| compound | space group | method | E_f [eV atom⁻¹] |
|---|---|---|---|
| LiGa(AsO4)F | P-1, #2 | ML-r2SCAN | -2.03 |
| LiMgAlSe3 | P21, #4 | ML-r²SCAN+rVV10 | -1.30 |
| Pm5ScAs6 | C2/m, #12 | ML-r2SCAN | -1.75 |
| Ti2ReB3 | Pnma, #62 | ML-r2SCAN | -0.90 |
| YRuRhSn | F-43m, #216 | ML-PBEsol | -0.60 |
| Pd3SnSb2 | P21/m, #11 | ML-r2SCAN | -0.42 |
| Cs2KZnI5 | Pnma, #62 | ML-r²SCAN+rVV10 | -1.43 |
| C21H28Cl6O3 | P63/mmc | ML-r2SCAN | -0.23 |
| Sb3Tm2Te3 | P63/mcm, #193 | ML-r²SCAN+rVV10 | -0.88 |
| OSe | C2, #5 | ML-rev-vdW-DF2 | -0.48 |
| Sr3Sc3Si | C2/m, #12 | ML-r2SCAN | -0.10 |
| Y6CBi2 | Fm-3m, #225 | ML-r2SCAN | -0.59 |
| Na3(SeO4)F | I4/mcm, #140 | ML-r2SCAN | -1.81 |
| NaZrF5 | P-1 | ML-r2SCAN | -3.76 |
| Cs6K5Mg2Cr3H24 | Fm-3m | ML-HSE06+D3 | -0.26 |
| Mg3Zn2Cd3Te8 | P1, #1 | ML-HSE06 | -0.74 |
| La4Bi2PS | C2, #5 | ML-r²SCAN+rVV10 | -1.66 |
| La2MnZnN | P4/mmm, #123 | ML-r2SCAN | -0.73 |
| SrSnTeO6 | P-31c, #163 | ML-r2SCAN | -1.95 |
| YZr2O6 | P321, #150 | ML-r2SCAN | -3.46 |
| NiAuO2 | P63/mmc | ML-r²SCAN+U | -0.73 |
| Cr15Ta16WO88 | R3m, #160 | ML-r²SCAN+rVV10 | -2.41 |
| B7C2N7 | Cm | ML-r2SCAN | -1.14 |
| MnNi5Rh4 | C2/m, #12 | ML-r2SCAN | -0.05 |
| AgNb2AsSe4 | Pnma, #62 | ML-HSE06 | -0.72 |
| HfTeMo3WSe5S4 | P3m1 | ML-r²SCAN+rVV10 | -0.90 |
| Ba2NaCa3GeN2 | C2 | ML-r²SCAN+rVV10 | -0.64 |
| ZrSrMgAg | Amm2, #38 | ML-r2SCAN | 0.00 |
| Ca6Zr4Co2Bi9 | R3m, #160 | ML-r²SCAN+rVV10 | -0.67 |
| chromyl fluoride | P21/c, #14 | ML-r²SCAN+rVV10 | -2.06 |
| LaGaNi2K2 | P-3m1, #164 | ML-r2SCAN | -0.10 |
| CaBiO2Cl | P21/m | ML-r2SCAN | -2.24 |